Properties predicted by machine learning

Within ML-r²SCAN+rVV10, 1L-PtS2 supported on gallium(010) is found to have a W_ad (unrelaxed) of 0.9 J/m2.
Within ML-r²SCAN+rVV10, monolayer arsenene on Mg(10-10) is found to have a W_ad (unrelaxed) of 0.5 J/m2.